Within ML-r2SCAN, La solute in Ir at 750 K is found to have a free energy of solute segregation to grain boundaries of -2.2 eV. Within ML-PBEsol, Lu3Ni2Si3 (space group Cmcm) is found to have a shear modulus G of 76 GPa. Within ML-GW (G₀W₀@r²SCAN), Sr6SbPN2 (space group Fm-3m, #225) is found to have an estimated band-gap energy of 1.5 eV. Tl2OsO5 (space group P21/c) was studied in ML-r2SCAN, where its electronic contribution to the dielectric constant from r2SCAN equals 5.6. ZrScHfOxNy glass (Zr:Sc:Hf = 83:12:5, O:N = 72:28) was studied in ML-r²SCAN with HSE06's shift (remark: a learned potential made the glass; this method failed a lab check), where its estimated Tauc gap energy ET equals 3.4 eV. Bi2Ag2Ba3Cs2S10 (space group C2/m, #12) was studied in ML-HSE06, where its ε∞ equals 6.0. Ge0.32As0.08Te0.6 glass was studied in ML-r²SCAN+rVV10 (remark: a learned potential made the glass), where its E equals 23 GPa. Ba3Sb2 (space group R-3c, #167) was studied in ML-r²SCAN+rVV10, where its estimated band-gap energy equals 1.0 eV. Within ML-r²SCAN with HSE06's shift, HfWOxNy glass (Hf:W = 65:35, O:N = 45:55) (remark: a learned potential made the glass; this method failed a lab check) is found to have an estimated Tauc gap energy ET of 2.9 eV. Within ML-r2SCAN, a-SiO2 covered by Ba3Pt (remark: a learned potential made the glass; this method failed a lab check) is found to have an effective workfunction Φ_eff of 2.8 eV. Si-site Al (Al_Si) in Si2ON2 (space group Cmc21, #36) was studied in ML-HSE06 (remark: further charges may be stable), where its ε(0/−) − Ev equals 0.8 eV. the In0.1875Al0.5625Ga0.25Sb–GaSb0.9375As0.0625 heterointerface (substrate: InP(001)) was studied in ML-HSE06 with spin–orbit coupling (remark: this method failed a lab check), where its VBO (In0.1875Al0.5625Ga0.25Sb relative to GaAs0.0625Sb0.9375) equals -0.1 eV.